Machine-learning estimates, not calculations

## PtTe2(0001)/Na2O(111)
ML-r²SCAN+rVV10 results
remark: this method failed a lab check: work of separation
interface separation energy: 0.42 J m-2

## Sr2TiO4(110)/SrMoO4(101)
ML-r²SCAN+rVV10 results
interface separation energy: 1.06 J m-2

## Cu(111)/TlI(010)
ML-r²SCAN+rVV10 results
remark: this method failed a lab check: work of separation
interface separation energy: 0.79 J m-2

## P63/mmc Tm(10-10) on Pnma Cr3C2(001)
ML-r²SCAN+rVV10 results
interface separation energy: 3.6 J m-2

## Ru7B3(10-10)/Si2CN4(100)
ML-r²SCAN+rVV10 results
remark: this method failed a lab check: work of separation
interface separation energy: 2.03 J m-2

## CoSn2(110)/BaPd(010)
ML-r²SCAN+rVV10 results
interface separation energy: 1.56 J m-2

## V3S(110)/Nb3Te(111)
ML-r²SCAN+rVV10 results
interface separation energy: 3.47 J m-2

## Fe3Si(111)/Cd(0001)
ML-r²SCAN+rVV10 results
interface separation energy: 1.98 J m-2

## P-3m1 Nd2O2S(0001) on R-3m RbDyO2(10-11)
ML-r²SCAN+rVV10 results
interface separation energy: 0.72 J m-2

## Pm-3m LuMg(111) on P63/mmc Ru(10-11)
ML-r²SCAN+rVV10 results
interface separation energy: 3.85 J m-2

## body-centered cubic W(110)/PbBr2(001)
ML-r²SCAN+rVV10 results
remark: this method failed a lab check: work of separation
interface separation energy: 1 J m-2

## C2/c Nb2O5(100) on P212121 ZnO2H2(010)
ML-r²SCAN+rVV10 results
interface separation energy: 1.19 J m-2

## film of Pd(111) on Ta-terminated tungsten carbide-type TaN(10−12)
ML-r²SCAN+rVV10 results
remark: this method has passed no lab check, and failed one on pairs that react
work of interfacial separation per unit area: 4.86 J m-2

## R-3m MgB9N(0001) on F-43m CdTe(111)B
ML-r²SCAN+rVV10 results
interface separation energy: 0.76 J m-2

## cubic TaN(100)/ZrIr3(100)
ML-r²SCAN+rVV10 results
interface separation energy: 4.46 J m-2

## BaPd(010)/IrSb3(110)
ML-r²SCAN+rVV10 results
remark: this method failed a lab check: work of separation
interface separation energy: 1.64 J m-2